Estimated by a model fitted to DFT

Fm-3m Ir(111) on I4/mmm MoSi2(101) by ML-r²SCAN+rVV10 -> work of separation 4.84 J m⁻²
A15 Nb$_{3}$Te (100)/cubic HfC (100) junction by ML-r²SCAN+rVV10 -> work of separation 2.93 J m⁻²
fcc Cu (100)/Heusler Co$_{2}$MnSn (100) junction by ML-r²SCAN+rVV10 -> work of separation 3.42 J m⁻²
cubic TbHg (111)/pyrite-type PdSb$_{2}$ (111) junction by ML-r²SCAN+rVV10 -> work of separation 2.85 J m⁻²
monoclinic Pt$_{5}$Se$_{4}$ (001)/fcc Pd (100) junction by ML-r²SCAN+rVV10 -> work of separation 2.32 J m⁻²
fcc Ag (110)/hexagonal CdSe (10$\bar{1}$0) junction by ML-r²SCAN+rVV10 (remark: this method failed a lab check: work of separation) -> work of separation 0.95 J m⁻²
P213 PdGa(110) on Pm-3m ThTe(111) by ML-r²SCAN+rVV10 -> work of separation 3.04 J m⁻²
tetragonal Fe$_{2}$B (101)/cubic RuAl (110) junction by ML-r²SCAN+rVV10 -> work of separation 4.03 J m⁻²